Estimates from a network trained on simulations.

Ti<sub>8</sub>TaV<sub>15</sub>O<sub>56</sub> (R3, no. 146) was studied in ML-r²SCAN, where its estimated E<sub>g</sub> equals 2.44 eV.

VIr<sub>2</sub> (I4<sub>1</sub>/amd, no. 141) was studied in ML-r²SCAN, where its intrinsic resistivity at 300 K equals 30.0 micro-ohm cm.

Within ML-r²SCAN, Mg2NbPd3Sb3 (Cc) is found to have a bulk modulus K of 104 GPa.

Within ML-HSE06+SOC, the Cd<sub>0.625</sub>Zn<sub>0.375</sub>Se/Zn<sub>0.3125</sub>Mg<sub>0.6875</sub>S<sub>0.0625</sub>Se<sub>0.9375</sub> heterojunction, strained to In<sub>0.125</sub>Ga<sub>0.875</sub>As (110) (remark: this method failed a lab check) is found to have a VBO (Zn<sub>0.375</sub>Cd<sub>0.625</sub>Se relative to Zn<sub>0.3125</sub>Mg<sub>0.6875</sub>S<sub>0.0625</sub>Se<sub>0.9375</sub>) of 0.71 eV.

Within ML-r2SCAN+rVV10, a cubic CsBr (110)/rhombohedral CaPtF<sub>6</sub> (01-12) stack (remark: this method failed a lab check) is found to have a work of separation per unit area of 0.39 J m-2.

the loellingite FeAs<sub>2</sub> (001)/trigonal Ge<sub>2</sub>Sb<sub>2</sub>Te<sub>5</sub> (0001) heterojunction was studied in ML-r2SCAN+rVV10 with HSE06 band edges, where its VBO (FeAs<sub>2</sub> relative to Ge<sub>2</sub>Sb<sub>2</sub>Te<sub>5</sub>) equals -0.39 eV.

Within ML-r²SCAN, Na3UN3 (Pm-3m) is found to have an electron band mass of 2.68 m_e.

Within ML-r²SCAN, the Ag host with Zn solute at T = 700 K is found to have a free energy change per solute atom on segregation from the bulk to grain boundaries of -0.14 eV.

melt-quenched amorphous B<sub>20.1</sub>Si<sub>8</sub>Al<sub>7.6</sub>Ti<sub>2.3</sub>O<sub>62</sub> was studied in ML-r2SCAN+rVV10 (remark: a learned potential made the glass), where its Young's modulus E equals 49.3 GPa.

Within ML-r²SCAN, a neutral Al vacancy in Ti3Al2C (P4132) (Al-rich) is found to have a defect formation energy of 2.68 eV.

Ca<sub>4</sub>Ti<sub>3</sub>O<sub>10</sub> (I4/mmm, no. 139) was studied in ML-r²SCAN (remark: without LO-TO splitting), where its top zone-centre optical mode equals 783 cm-1.

Within ML-r²SCAN, HfFe<sub>2</sub>Pt<sub>15</sub>Au<sub>6</sub> (P-6m2, no. 187) is found to have an unscreened plasma frequency of 3.69 eV.